Output of a DFT surrogate for real and hypothetical materials (not calculations):

amorphous Sb33As7Te60 by an ML model of a learned potential → density ρ 5.99 g/cm3
monoclinic iron diphosphide (FeP2) (#12) by ML-r2SCAN+rVV10 → formation enthalpy -0.39 eV/atom
In0.25Al0.125Ga0.625As/GaP on Al0.6875Ga0.3125P(001) by ML-HSE06 + SOC (remark: this method failed a lab check) → band offset VBM(In0.25Al0.125Ga0.625As) − VBM(GaP) 0.73 eV
tetragonal InRh2Ti2 (#127) by ML-DFT (r2SCAN) → formation enthalpy -0.70 eV/atom
triclinic RbSi10N2H6Cl4Br2 (#2) by ML-r2SCAN+rVV10 → CBM effective mass 1.09 m_e
Rb2Tc3Se6 (Pnma) by ML-r2SCAN and r2SCAN+rVV10 → high-frequency dielectric constant 9.0
Ca2GaO5 (P21/c) by ML-hybrid DFT (HSE06) → predicted band-gap energy 4.82 eV
triclinic Co2Nd4SrBaS10 (#2) by ML-G0W0 with spin-orbit coupling (remark: 4f levels left out) → predicted band-gap energy 1.91 eV
Ca3SnO4 (P4/mmm) by ML-DFT (r2SCAN) → mean κ_lat at room temperature with no phonon–isotope scattering (r2SCAN phonon BTE) 5.5 W m⁻¹ K⁻¹
Ti5Te4 on AlAs(110) by ML-DFT (r2SCAN) → specific interfacial energy 0.56 J m-2
rhombohedral Sn2GeTe6MoS (#167) by ML-r2SCAN+rVV10 → compression modulus 30.4 GPa
Ca0.5Pb0.5SnO3/LaAl0.5Ga0.5O3 on SrTiO3(001) by an ML model of a dielectric-dependent hybrid + SOC (remark: this method failed a lab check) → band offset VBM(Ca0.5Pb0.5SnO3) − VBM(LaAl0.5Ga0.5O3) 0.89 eV
amorphous La-doped Bi2O3 (14 cation % La) by ML-DFT (r2SCAN) (remark: a learned potential made the glass) → dielectric constant κ (static) 24.0
Mo3S4 contact on H-terminated diamond(110) by ML-DFT (r2SCAN) → specific interfacial energy 0.14 J m-2
Al0.125Ga0.875N/In0.3125Al0.6875N heterostructure (substrate: ZnO(0001)) by ML-HSE06 + SOC (remark: this method failed a lab check) → band offset CBM(In0.3125Al0.6875N) − CBM(Al0.125Ga0.875N) -0.23 eV
orthorhombic Pt3FeLa2Li2O8 (#25) by ML-DFT (r2SCAN) → predicted band-gap energy 0.00 eV